Machine-learning estimates, not calculations

monoclinic HfO2, La_Hf-Si_O pair by surrogate HSE06 → charge-conserving binding energy for La_Hf(-1) + Si_O(-1) → La_Hf–Si_O(-2) 0.24 eV